Machine-learning estimates for known or invented materials (not simulated directly)

Compound	Space group	Functional	Longitudinal sound velocity vL [km/s]
AlTaO4	P2/c	ML-r2SCAN+U	7.13
MgNiSi	Pnma	ML-r2SCAN	6.61